Crystal  Space group  System  Functional  Remark  Result
GdLaO3(10-10) surface  #194  from the bulk band edges  ML-hybrid DFT (HSE06)  -  E_vac − E_VBM 5.72 eV
PoBi3B2H10N2Cl9  #5  -  ML-r2SCAN+rVV10  -  hole effective mass mp* 1.19 m_0
a-P0.9Tb0.1O2.4/GaN insulator-semiconductor interface  -  -  ML-r2SCAN with hybrid band edges  a learned potential made the glass; this method failed a lab check; 4f levels left out  conduction band step from GaN to P0.9Tb0.1O2.4 4.83 eV
YxBi1−xScO3 (x = 0.5)/KTaxSb1−xO3 (x = 0.75) heterojunction, (001) orientation, at the in-plane lattice constant of NaTa0.75Nb0.25O3  -  -  an ML model of a dielectric-dependent hybrid + SOC  this method failed a lab check  valence band step from KTa0.75Sb0.25O3 to Y0.5Bi0.5ScO3 1.48 eV
MgSnAs2  I-42d  Al on Mg's site, in the growth that favours it most  ML-r2SCAN+rVV10 with HSE06 band edges  further charges may be stable  formation energy for EF in the middle of the band gap 0.10 eV
KIn(CO3)2  R-3  -  ML-DFT (r2SCAN)  -  r2SCAN high-frequency relative permittivity 2.63
ZrTi4C2N3(01-13) surface  #156  -  ML-DFT (r2SCAN)  -  γ_surf 1.72 J/m²
Nb2Te5(001) surface  #5  -  ML-DFT (r2SCAN)  -  γ_surf 0.06 J/m²